Estimated by a model fitted to DFT

compound; method; remark; work of separation W_sep [J/m²]
Pm-3m Ni3Ge(100) on a Pm-3m HfRu(110) substrate; ML-r2SCAN+rVV10; -; 5.03
I4/mcm Nb5Ge3(211) on C2/m TiO(001); ML-r2SCAN+rVV10; -; 2.89
Al3Sc(111) in contact with WO2(111); ML-r2SCAN+rVV10; this method has passed no lab check, and failed one on pairs that react; 1.88
R-3m Bi(0001) on Pm-3m Fe4N(100); ML-r2SCAN+rVV10; -; 1.81
Fm-3m Au(100) on a R-3m Ba3Nb2O8(0001) substrate; ML-r2SCAN+rVV10; this method failed a lab check: work of separation; 0.44
R-3m RbLaS2(10-14) on a F-43m CdTe(110) substrate; ML-r2SCAN+rVV10; -; 0.44
Fd-3m Gd2Ti2O7(100) on P4/mbm RbAlF4(001); ML-r2SCAN+rVV10; -; 0.46
P63mc GaN(10-10) on a Pnnm RuAs2(010) substrate; ML-r2SCAN+rVV10; -; 1.79
Fm-3m PrH2(110) on a Pnma YFeO3(001) substrate; ML-r2SCAN+rVV10; this method failed a lab check: work of separation; 2.25
P213 CoSi(100) on a P3121 B2O3(01-11) substrate; ML-r2SCAN+rVV10; this method failed a lab check: work of separation; 0.34
I4/m Hf5Te4(100) on Pnnm NiSb2(010); ML-r2SCAN+rVV10; -; 1.22
Pm-3m YPd3(100) on an I4/mmm Ba2SnO4(001) substrate; ML-r2SCAN+rVV10; this method failed a lab check: work of separation; 1.92
Pnma ZrPtGe(100) on a F-43m GaAs(100) substrate; ML-r2SCAN+rVV10; this method failed a lab check: work of separation; 3.01
Fm-3m TaN(100) on Fm-3m ThSe(100); ML-r2SCAN+rVV10; -; 1.33
Pnma SrRuO3(010) on an I4/mmm In(001) substrate; ML-r2SCAN+rVV10; -; 1.43
P63/mmc MoS2(0001) on a P4/nmm LaOF(101) substrate; ML-r2SCAN+rVV10; -; 0.35
P4/mmm K2PdCl4(100) on F-43m GaP(111)B; ML-r2SCAN+rVV10; -; 0.32
Pnnm OsAs2(101) on F-43m ZnTe(100); ML-r2SCAN+rVV10; -; 1.18
P4/mmm Ba2Nb5O9(001) on a F-43m ZnSe(110) substrate; ML-r2SCAN+rVV10; this method failed a lab check: work of separation; 0.77
Cu(001) in contact with V-ended V3Si(001); ML-r2SCAN+rVV10; this method has passed no lab check, and failed one on pairs that react; 3.73
Ce(111) on NbO(110) (niobium monoxide structure); ML-r2SCAN+rVV10; this method has passed no lab check, and failed one on pairs that react; 3.15
Os(0001) in contact with Ti-ended CaTiO3(010); ML-r2SCAN+rVV10; this method failed a lab check: a work of adhesion's change between two substrates; 1.67
Fd-3m NdMg2(111) on a Pnma YCrO3(110) substrate; ML-r2SCAN+rVV10; this method failed a lab check: work of separation; 2.4
Fm-3m Pb(100) on a P-3m1 Pd3P2S8(0001) substrate; ML-r2SCAN+rVV10; this method failed a lab check: work of separation; 0.21
P63/mmc Hf2S(0001) on P6/mmm YCu5(10-10); ML-r2SCAN+rVV10; -; 3.59
Im-3m W(110) on Pm-3m CoGa(111); ML-r2SCAN+rVV10; -; 4.95
Cmcm ScGe(010) on an I4/mmm In(101) substrate; ML-r2SCAN+rVV10; -; 1.38
I4/mcm Fe2B(001) on a Pnma Cd2GeAs4(001) substrate; ML-r2SCAN+rVV10; this method failed a lab check: work of separation; 1.73
P4132 Nb3Al2C(100) on a P42/ncm AuI(001) substrate; ML-r2SCAN+rVV10; this method failed a lab check: work of separation; 1.19
P4/mmm Ba2Nb5O9(001) on Fm-3m Co2FeAl(110); ML-r2SCAN+rVV10; -; 1.8
NiAl(110) in contact with Si-ended La2SiO5(010); ML-r2SCAN+rVV10; this method failed a lab check: a work of adhesion's change between two substrates; 1.01
Ca(001) in contact with VN(110); ML-r2SCAN+rVV10; this method has passed no lab check, and failed one on pairs that react; 2.62